# Surrogate-model predictions for real and hypothetical materials (not simulated directly)

formula & symmetry & theory & permittivity at 633 nm (ε2) \\
\hline
Ba2AuGaAl2 & P4mm & ML-DFT (r2SCAN) & 21.8 \\
GaNi6Mg5 & Cmmm & ML-DFT (r2SCAN) & 12.4 \\
Sr2CuRh4Bi3 & P-4m2 & ML-DFT (r2SCAN) & 15.4 \\
Sc3N2S & P-3m1 & ML-DFT (r2SCAN) & 1.9 \\
ZnNi6Si6 & P-1 & ML-DFT (r2SCAN) & 19.6 \\
ZrNbBiIr & F-43m & ML-DFT (r2SCAN) & 23.1 \\
Th2NbPd2 & P4/mbm & ML-DFT (r2SCAN) & 21.4 \\
YTiRhPt & F-43m & ML-DFT (r2SCAN) & 11.0 \\
HfMgGa & P-6m2 & ML-DFT (r2SCAN) & 20.0 \\
Sc4Cu2IrSi & R-3m & ML-DFT (r2SCAN) & 14.4 \\
Mg2CaIn4Ga & I4/mmm & ML-DFT (r2SCAN) & 23.6 \\
Mg2Au5Ga & I4/mmm & ML-DFT (r2SCAN) & 15.0 \\